Calculated results with some random noise added

## A-type La2O3, (V_La + Zr_La) complex
approximate HSE results
transition level below conduction band (-2/-3): -0.01 eV

## zinc-blende ZnSe (F-43m), (V_Zn + Li_Zn) complex
approximate HSE results
remark: Li_Zn–v_Zn can rearrange into a lower defect
transition level below conduction band (-2/-3): 0.8 eV

## wurtzite AlN, (Zr_Al + Be_Al) complex
approximate HSE results
remark: at or just beyond a band edge in HSE06
transition level below conduction band (-1/-2): 0.09 eV

## corundum (Al2O3), (N_O + C_O) complex
approximate HSE results
transition level below conduction band (0/-1): 4.55 eV

## bixbyite In2O3 (Ia-3), (C_O + Al_In) complex
approximate HSE results
transition level below conduction band (+4/+2): 0.15 eV

## cubic BAs (F-43m), (C_As + Be_B) complex
approximate HSE results
transition level below conduction band (-1/-2): 1.24 eV